| compound | space group | theory | remark | result |
|---|---|---|---|---|
| LaLu3Cd2Te3As2Se2 | C2 | ML-r²SCAN+rVV10 | without LO-TO splitting | highest optical phonon frequency at Γ 202 cm-1 |
| amorphous TaInO$_{x}$ (Ta:In = 57:43) | - | ML-r²SCAN+rVV10 | a learned potential made the glass | ρ 7.58 g/cm^3 |